Neural-network predictions for known or invented materials.

* Sn₃V₅Se (P6₃/mcm): ML-DFT-r2SCAN Im ε_inter at ħω = 0.75 eV 36.0
* Pt₂Ni₂Co₃ (I-42m): ML-DFT-r2SCAN ⟨ε_2^inter⟩ (800–2500 nm) 50.9